A machine-learned model estimated all of the following values to approximate the stated functional; they are not calculations or measurements. Some random noise has been added.

The estimated r2SCAN number for the separation energy per unit area (after relaxation, impurity kept on the side that minimizes the energy) of Zr-ended Zr2SnC(0001) (211 MAX structure) coated with Pb(111), with 13.1 atoms/nm² of Cl at the boundary (remark: not checked against measurements) is about 0.76 J/m2.
Our estimated r2SCAN estimate of the relaxed work of separation (cost per unit area of detaching the film, with the impurity on the more favourable face) for the TiN(001)/Ru-ended RuSi(111) (caesium chloride structure) interface after the addition of S at 13.0 atoms per nm² (remark: not checked against measurements) is 0.6 J/m².
In the case of Zn(0001) deposited over Si at a coverage of 2/3 ML on β-gallia-type Ga2O3(100) (remark: this method failed a lab check: a work of adhesion's change between two substrates), the work of separation after relaxation from estimated r2SCAN+rVV10 is about 0.6 J/m2.
For the film-substrate work of separation (including relaxation, with the impurity remaining on the surface where it is more stable) of the interface between Sn(100) and CeO2(111) (fluorite structure) containing 0.92 ML of Cl (remark: not checked against measurements), estimated r2SCAN yields about 0.2 J/m².
When a film of Bi(0001) on Fe2P-type Pd2Si(0001) with C at 11.8 atoms per nm² at the interface (remark: this method has passed no lab check, and failed one on pairs that react) is treated with estimated r2SCAN+rVV10, the relaxed film-substrate work of separation is about 0.7 J/m².
For the Ag(001)/Al-ended Ti2AlN(0001) (211 MAX structure) boundary decorated with 3.3e14 atoms/cm² of S (remark: not checked against measurements), the interfacial work of separation expected from estimated r2SCAN is 0.70 J/m².
The estimated r2SCAN+rVV10 work of separation (relaxed, with the impurity staying on whichever surface gives the lower energy) for Bi(0001) on W-ended W2B(001) (CuAl2 structure) with 4.9 Mg atoms per square nanometre trapped beneath the film (remark: this method has passed no lab check, and failed one on pairs that react) is about 2.5 J/m².
Entry for a layer of Bi(0001) on a substrate of WO3(001) (monoclinic tungsten trioxide structure) with S at an areal density of 9.2 nm^-2 sandwiched between them (remark: not checked against measurements): estimated r2SCAN relaxed separation work = about 0.0 J/m².
Property: relaxed work of separation; system: the RuAl(110)-on-rhenium diboride-type ReB2(10-10) interface carrying 4.6 Si atoms per square nanometre (remark: not checked against measurements); estimated r2SCAN value: 2.8 J/m2.
The relaxed separation work for the W(110)/TaN-ended tungsten carbide-type TaN(10-11) interface with a sheet density of 2.2e14 Cl atoms per cm² (remark: this method has passed no lab check, and failed one on pairs that react), according to estimated r2SCAN+rVV10, is 1.94 J/m2.
Note on Au(001) deposited over an amount of P equivalent to 0.22 ML on rhombohedral MoB2-type MoB2(10-14) (remark: not checked against measurements): impurity-modified work of separation with estimated r2SCAN is about 1.58 J/m2.
For the interfacial work of separation (both surfaces relaxed, impurity retained by the one that binds it more strongly) for Cu(001) in contact with W5Si3-type W5Si3(101) across an interface containing N at 11.6 atoms per nm² (remark: not checked against measurements), the estimated r2SCAN value is about 1.6 J/m2.
Estimated r2SCAN predicts the work of separation (relaxed separated slabs minus the joined interface, per unit area, with the impurity on its preferred side) for an interface holding 2.6 atoms/nm² of F between Au(001) and Y2SiO5(-111) (X2 oxyorthosilicate structure) (remark: not checked against measurements) to be about 1.0 J/m².
We report the estimated r2SCAN relaxed work of adhesion for the Zn(0001)/orthorhombic perovskite-type LaScO3(100) boundary decorated with F at 8.0 atoms per nm² (remark: not checked against measurements) as 1.76 J/m2.
We consider a film of Al(111) on HfO2(001) (tetragonal zirconia structure) with 9.4e14 atoms/cm² of B at the interface (remark: this method failed a lab check: a work of adhesion's change between two substrates), for which the estimated r2SCAN+rVV10 work of separation is about 1.51 J/m².
If estimated r2SCAN+rVV10 is used for Co(0001) on fluorite-type ThO2(111) with 2.1e14 atoms/cm² of F trapped beneath the film (remark: this method failed a lab check: a work of adhesion's change between two substrates), the resulting relaxed film-substrate work of separation is about 1.0 J/m².
Estimated r2SCAN+rVV10 puts the work of separation after relaxation for the Au(001)/Fe2P-type Pd2Si(11-21) junction incorporating N impurities at 4.7e14 cm⁻² (remark: this method has passed no lab check, and failed one on pairs that react) at 1.8 J/m².
Modelling Ag(001) deposited over 6.5e14 atoms/cm² of N on tungsten carbide-type TaN(10-10) (remark: not checked against measurements) with estimated r2SCAN, one finds that the work of separation after relaxation is 1.11 J/m².
